Formula	Theory	Remark	Density ρ [g/cc]
amorphous 61.3La$_{2}$O$_{3}$-21TiO$_{2}$-17.7HfO$_{2}$ (mol%)	ML-r2SCAN+rVV10	a learned potential made the glass	6.4
amorphous 60.9HfO$_{2}$-17.2La$_{2}$O$_{3}$-15.2Al$_{2}$O$_{3}$-6.6BaO (mol%)	ML-r2SCAN+rVV10	a learned potential made the glass	7.1
a-Ti$_{0.81}$Si$_{0.19}$O$_{0.511}$N$_{0.992}$	ML-r2SCAN+rVV10	a learned potential made the glass	4.0
amorphous 63SnO$_{2}$·24.7Ga$_{2}$O$_{3}$·12.3In$_{2}$O$_{3}$	ML-r2SCAN+rVV10	a learned potential made the glass	6.3